Calculated results with some random noise added

crystal	symmetry	system	functional	remark	result
zinc blende GeSi	-	defect pair of a silicon monovacancy and silicon-site carbon, ordered alloy structure	approximate DFT-HSE06	C_Si–v_Si(0) can rearrange into a lower defect; C_Si–v_Si can rearrange into a lower defect; C_Si(0) can rearrange into a lower defect	binding energy E$_b$ ($\mathrm{C_{Si}}^{×}$ + $\mathrm{V_{Si}}^{×}$ -> ($\mathrm{C_{Si}}$–$\mathrm{V_{Si}}$)$^{×}$, energy cost of separating the pair) 0.29 eV
w-aluminium nitride	-	defect pair of a nitrogen monovacancy and an aluminum monovacancy	approximate DFT-HSE06	v_Al can rearrange into a lower defect	binding energy E$_b$ ($\mathrm{V_{Al}}^{×}$ + $\mathrm{V_{N}}^{•}$ -> ($\mathrm{V_{Al}}$–$\mathrm{V_{N}}$)$^{•}$, energy cost of separating the pair) 2.76 eV
alpha-aluminium oxide	-	defect pair of the copper interstitial and aluminum-site gallium	approximate DFT-HSE06	-	binding energy E$_b$ (p-type limit, E$_F$ = E$_v$, energy cost of separating the pair) -0.24 eV
monoclinic hafnium dioxide	-	defect pair of hafnium-site indium and hafnium-site aluminum	approximate DFT-HSE06	the host may rearrange around Al_Hf–In_Hf(0)	binding energy E$_b$ ($\mathrm{Al_{Hf}}^{×}$ + $\mathrm{In_{Hf}}^{×}$ -> ($\mathrm{Al_{Hf}}$–$\mathrm{In_{Hf}}$)$^{×}$, energy cost of separating the pair) 1.96 eV
zinc blende gallium(III) arsenide	F$\bar{4}$3m	defect pair of gallium-site indium and arsenic on the gallium site	approximate DFT-HSE06	-	binding energy E$_b$ (p-type limit, E$_F$ = E$_v$, energy cost of separating the pair) 0.07 eV
rhombohedral lanthanum aluminum oxide	-	defect pair of an oxygen monovacancy and aluminum-site magnesium	approximate DFT-HSE06	-	binding energy E$_b$ ($\mathrm{Mg_{Al}}$′ + $\mathrm{V_{O}}^{•}$ -> ($\mathrm{Mg_{Al}}$–$\mathrm{V_{O}}$)$^{×}$, energy cost of separating the pair) 0.03 eV
diamond cubic Si	Fd-3m	Ge on Si's site next to Pt on Si's site	approximate DFT-HSE06	-	binding energy E$_b$ ($\mathrm{Ge_{Si}}^{×}$ + $\mathrm{Pt_{Si}}^{•}$ -> ($\mathrm{Ge_{Si}}$–$\mathrm{Pt_{Si}}$)$^{•}$, energy cost of separating the pair) -0.17 eV
2H-molybdenum(IV) sulfide	-	defect pair of the hydrogen interstitial and sulfur-site phosphorus	approximate DFT-HSE06	-	binding energy E$_b$ (E$_F$ = E$_v$ + E$_g$/2, energy cost of separating the pair) 1.82 eV